# Neural-network predictions for known or invented materials

ML-r2SCAN+rVV10 with HSE06 band edges run on Pb(111) coating on Sr-ended SrZrO3(010) finished: electron barrier = 2.18 eV
ML-r2SCAN+rVV10 with HSE06 band edges run on Zr(0001) coating on zinc blende-structured SiC(110) finished: electron barrier = 0.59 eV
ML-r2SCAN+rVV10 with HSE06 band edges run on Os(0001) coating on InTaO4(−111) finished: electron barrier = 2.20 eV
ML-r2SCAN+rVV10 with HSE06 band edges run on Ag(001) coating on Ta3N5(011) finished: electron barrier = 0.03 eV